Estimates from a network trained on simulations for real and hypothetical materials (not first-principles results):

Calculations on the YAu/AlP (001) interface with ML-r2SCAN yield an interface energy E_int of -0.07 J/m^2.

With ML-r²SCAN+rVV10, we obtain for Cu (001)/LaInO3 (100) (remark: this method failed a lab check) a work of separation of 1.49 J/m^2.

With ML-r2SCAN, we obtain for a (010)-oriented ScVO4 surface (No. 14) an ionisation energy of 8.17 eV.

Calculations on substitutional La on the Sr site in SrAl2O4 (No. 173) with ML-r²SCAN with HSE06 band edges (remark: further charges may be stable) yield a (0/1+) defect level above the top of the valence band of 5.40 eV.

With ML-r²SCAN+rVV10, we obtain for MgIn2SiP4 (Pc) an incompressibility of 74 GPa.

With ML-r²SCAN with HSE06's shift, we obtain for amorphous Zr43Te39Se18 (remark: a learned potential made the glass; this method failed a lab check) an estimated band gap energy by the Tauc method of 1.78 eV.

With ML-r²SCAN+rVV10 with HSE06 band edges, we obtain for Nb (110)/B2O3 (01−11) an electron injection barrier of 3.16 eV.

Calculations on amorphous SiO2/HfO2 with an oxide layer of 50% Sm and 50% Yb, at 3.6×10¹⁴ cations/cm² with ML-r2SCAN (remark: a learned potential made the glass; this method failed a lab check; the HfO2 is largely crystalline) yield a ΔVt of -0.386 V.